Th₈SnN₅ (I4̄) by ML-r²SCAN → Debye temp. 257 K
Bi₂Mg₃Se₆ (R3m) by ML-r2SCAN+rVV10 → Debye temp. 223 K
CaPt₈Cu₂₂Zn (P4/mmm) by ML-r²SCAN → Debye temp. 298 K
LaNaOSe (Pnma) by ML-r²SCAN → Debye temp. 276 K
Sn₄PFe₇ (Pm) by ML-r2SCAN+rVV10 → Debye temp. 318 K
CaRu₂Ga₂ (I4/mmm) by ML-r²SCAN → Debye temp. 290 K
CrPTe (P213) by ML-r²SCAN → Debye temp. 396 K
Ti₃P (Pm3̄n) by ML-r²SCAN → Debye temp. 558 K
C₁₂H₂₆S₂Zn₁₀ (P1̄) by ML-r2SCAN+rVV10 → Debye temp. 288 K
Nd2Cu2O5 (Pbam) by ML-r²SCAN → Debye temp. 420 K
Nb₃FeAl₂C (Fd3̄m) by ML-r²SCAN → Debye temp. 619 K
Zn6PdIn (P4/mmm) by ML-r²SCAN → Debye temp. 227 K
Ti2Nb4CoNi7Sn2 (P4/mmm) by ML-r²SCAN → Debye temp. 357 K
Ca₈La₄Cu₆Ir₁₅ (P4mm) by ML-r²SCAN → Debye temp. 250 K
Sn₂WZn (P4/mmm) by ML-r²SCAN → Debye temp. 270 K
Sr₂Ca₂Sb₂S (I4/mmm) by ML-r2SCAN+rVV10 → Debye temp. 282 K
Zn₄Rh₄Cu (I4/mmm) by ML-r²SCAN → Debye temp. 367 K
TmVO₄ (thulium orthovanadate) (I4₁/a) by ML-r²SCAN → Debye temp. 466 K
GaWO₄Cl (P1̄) by ML-r²SCAN → Debye temp. 306 K
Y₂Mn₃RuSi₄ (P4̄m2) by ML-r²SCAN → Debye temp. 496 K
CsLiSi2O5 (P21) by ML-r²SCAN → Debye temp. 382 K
NaPd3Ge2 (Imma) by ML-r²SCAN → Debye temp. 295 K
CuSc₄Zr (Amm2) by ML-r²SCAN → Debye temp. 345 K
Y₃₅Sc₄Al₂₇Ag₂Pt₁₂ (P1) by ML-r²SCAN → Debye temp. 302 K
Ti3CoIr2GaAl2 (Amm2) by ML-r²SCAN → Debye temp. 427 K
CaIrAl₂ (Pnma) by ML-r²SCAN → Debye temp. 366 K
Y₂SiAs (Cmcm) by ML-r²SCAN → Debye temp. 387 K
Sc₅As₂O₁₀Cl (C2/m) by ML-r²SCAN → Debye temp. 480 K
SrV₃(BS₃)₄ (P1) by ML-r2SCAN+U → Debye temp. 374 K
Nb₄GeTe₄S₄ (F4̄3m) by ML-r²SCAN → Debye temp. 265 K
Tl₈H₁₈Cu₂I₂N₂ (P2₁/c) by ML-r2SCAN+rVV10 → Debye temp. 131 K
Hf₃NiPtCuAl₃ (P6̄) by ML-r²SCAN → Debye temp. 353 K